Compound, Space group, Functional, Remark, Result
a-B0.63Al0.18Ga0.14Si0.05O1.525, -, ML-r2SCAN with HSE06's shift, a learned potential made the glass; this method failed a lab check, predicted optical band gap (Tauc) 6.2 eV
Mg2Sc10Ga2S3O29, C2, ML-DFT-r2SCAN, without LO-TO splitting, highest optical phonon frequency at Γ 997 cm^-1
NbIr3 contact to diamond (110), -, ML-DFT-r2SCAN, -, interfacial energy 4.6 J/m^2
Mg0.0625Cd0.0625Zn0.875O/Ga0.625Al0.375N heterostructure (substrate: GaN(0001)), -, ML-HSE06 + spin-orbit coupling, this method failed a lab check, barrier height for electrons going from Mg0.0625Cd0.0625Zn0.875O to Al0.375Ga0.625N 0.9 eV
Sb2SiSe4, R3m, ML-DFT-r2SCAN, -, optical dielectric constant calculated with r2SCAN 25
Ba2CuS3, Immm, ML-DFT-r2SCAN, -, formation energy from the elements -1.7 eV atom⁻¹
ZrNb2Te2, R-3m, ML-DFT-r2SCAN, -, bulk modulus 51 GPa
Nb4N5 contact to In2AsP (001), -, ML-DFT-r2SCAN, -, interfacial energy 1.5 J/m^2